Estimated by a model fitted to DFT

At the surrogate r2SCAN+rVV10 level, P63/mmc K3Bi(0001) on Fm-3m SrSe(100) shows a work of separation per unit area of 0.27 J m-2. According to surrogate r2SCAN+rVV10, V(110) on LaInO3(001) (orthorhombic perovskite structure) (remark: this method failed a lab check: a work of adhesion's change between two substrates) has an interface separation energy of 3.95 J m-2.